These calculated values have been blurred a little, so none is exact

Q: What does approximate HSE06 give for a calcium–hafnium defect pair (CaAl–HfAl) in corundum (aluminum(III) oxide)?
A: The complex binding energy (neutral pair from neutral constituents, positive means attraction) is 6.23 eV.

Q: What does approximate HSE06 give for a carbon–nitrogen defect pair (CO–NO) in beta-gallium sesquioxide (C2/m)?
A: The complex binding energy ((C_O–N_O) (q = -1) formed from C_O (q = 0) + N_O (q = -1), positive means attraction) is 1.68 eV.

Task: estimate the approximate HSE06 result for B on Ge's site next to B on Si's site in zinc-blende SiGe (F-43m) (an ordered alloy) (remark: B_Si(-1) can rearrange into a lower defect).
Answer: complex binding energy ((B_Ge–B_Si) (q = -2) formed from B_Ge (q = -1) + B_Si (q = -1), positive means attraction) -0.53 eV

Q: What does approximate r2SCAN give for migration of the Ag_Nb–V_Nb pair in bcc columbium (Im-3m)?
A: The barrier to long-range migration in three dimensions is 0.26 eV.